Rough figures, taken from calculations and perturbed at random

elemental silicon (Si), interstitial H atom paired with a substitutional Au impurity by approximate HSE06 → association energy for Fermi energy at the valence band edge (energy cost of separating the pair) 0.56 eV
4H-SiC (P63mc), interstitial F next to interstitial F by approximate HSE06 → association energy for (F_i–F_i)× formed from F_i′ + F_i• (energy cost of separating the pair) 1.55 eV
monoclinic gallia, Zn-on-Ga substitution paired with a S-on-O substitution by approximate HSE06 → association energy for Fermi energy at mid-gap (energy cost of separating the pair) 0.16 eV
aluminium nitride (AlN), Sc-on-Al substitution paired with a Hf-on-Al substitution by approximate HSE06 → association energy for neutral defects (energy cost of separating the pair) 0.75 eV
zincblende SiGe, P-on-Ge substitution paired with a Ga-on-Si substitution, modeled as an ordered alloy by approximate HSE06 → association energy for Fermi energy at mid-gap (energy cost of separating the pair) 0.67 eV
α-quartz germanium oxide (No. 152), Ge vacancy defect paired with a Hf-on-Ge substitution by approximate HSE06 (remark: the host may rearrange around Hf_Ge–v_Ge(+1); v_Ge can rearrange into a lower defect) → association energy for (Hf_Ge–v_Ge)• formed from Hf_Ge• + v_Ge× (energy cost of separating the pair) 2.79 eV
monoclinic hafnium dioxide (No. 14), Sr-on-Hf substitution paired with a N-on-O substitution by approximate HSE06 (remark: the host may rearrange around N_O–Sr_Hf(+4); N_O–Sr_Hf(+4) may not be converged; the host may rearrange around Sr_Hf(0)) → association energy for (N_O–Sr_Hf)•••• formed from N_O•••• + Sr_Hf× (energy cost of separating the pair) 2.07 eV